Predictions of a model fitted to DFT for materials that may not exist (not simulated directly)

With ML-DFT (r2SCAN), we obtain for a ThAuGa(20-21) slab [#187] a surface energy σ of 1.31 J m-2. With ML-DFT (r2SCAN), we obtain for the (111) surface of ScAg3 [Pm-3n] a surface energy σ of 1.22 J m-2. Calculations on a ZnTcO3(11-20) slab [#161] with ML-DFT (r2SCAN) yield a surface energy σ of 1.57 J m-2. Calculations on a VWMo2(311) slab [#225] with ML-DFT (r2SCAN) yield a surface energy σ of 3.49 J m-2. With ML-DFT (r2SCAN), we obtain for a Pt9Ag17Hg(0001) slab [#160] a surface energy σ of 0.93 J m-2. With ML-DFT (r2SCAN), we obtain for a Ti4W5Al10(311) slab [#83] a surface energy σ of 2.10 J m-2. With ML-DFT (r2SCAN), we obtain for a Tl2PbSnS4(100) slab [#15] a surface energy σ of 0.18 J m-2. With ML-r2SCAN+rVV10, we obtain for a Ra3Sr8Nd7Hg7Po25(130) slab [#63] a surface energy σ of 0.55 J m-2. With ML-r2SCAN+rVV10, we obtain for the (0001) surface of Sr2Cu2In [R-3m] a surface energy σ of 0.39 J m-2. Calculations on the (051) surface of V6Cr5Fe [Immm] with ML-DFT (r2SCAN) yield a surface energy σ of 2.66 J m-2. With ML-r2SCAN+rVV10, we obtain for the (12-32) surface of Cs6OBr4 [R-3c] a surface energy σ of 0.24 J m-2. Calculations on a CaHfSn(10-10) slab [#194] with ML-DFT-PBEsol yield a surface energy σ of 0.90 J m-2. Calculations on the (0001) surface of ZnMnO3 [P-31m] with ML-DFT (r2SCAN) yield a surface energy σ of 0.64 J m-2. Calculations on the (001) surface of Y6BSe3S2 [C2/m] with ML-DFT (r2SCAN) yield a surface energy σ of 1.15 J m-2. Calculations on the (011) surface of Lu2ZnO4 [Fddd] with ML-r2SCAN+rVV10 yield a surface energy σ of 1.35 J m-2. With ML-r2SCAN+rVV10, we obtain for a NaCd2InS4(10-1) slab [#121] a surface energy σ of 0.61 J m-2.